a-Si$_{0.53}$Ba$_{0.27}$Al$_{0.2}$O$_{1.145}$N$_{0.323}$ | an ML model of a learned potential | mass per unit volume 3.5 g/cm3
monolayer SnO on Ti2CCl2 | ML-r2SCAN+rVV10 with HSE06 band edges (remark: this method failed a lab check) | electron barrier height 2.6 eV